cubic SrMg(100)/cubic K2PtCl6(100) stack
functional: ML-r²SCAN+rVV10
remark: this method failed a lab check
work of interfacial separation: 1.4 J m-2

cubic TbAs(100)/monoclinic MoTe2(001) stack
functional: ML-r²SCAN+rVV10
remark: this method failed a lab check
work of interfacial separation: 0.5 J m-2

cubic Ta(110)/cubic ScAl3(111) stack
functional: ML-r²SCAN+rVV10
remark: this method failed a lab check
work of interfacial separation: 3.9 J m-2

rhombohedral PdCoO2(01-12)/rhombohedral BaSiF6(11-20) stack
functional: ML-r²SCAN+rVV10
remark: this method failed a lab check
work of interfacial separation: 0.5 J m-2

monoclinic Ta2Se3(10-1)/tetragonal AgAlTe2(110) stack
functional: ML-r²SCAN+rVV10
remark: this method failed a lab check
work of interfacial separation: 0.3 J m-2

tetragonal BaZrN2(001)/tetragonal V3S(110) stack
functional: ML-r²SCAN+rVV10
remark: this method failed a lab check
work of interfacial separation: 1.7 J m-2

hexagonal Ho(0001)/VON(100) [P21/c] stack
functional: ML-r²SCAN+rVV10
remark: this method failed a lab check
work of interfacial separation: 4.0 J m-2

cubic YZn(100)/cubic Ta(100) stack
functional: ML-r²SCAN+rVV10
remark: this method failed a lab check
work of interfacial separation: 3.6 J m-2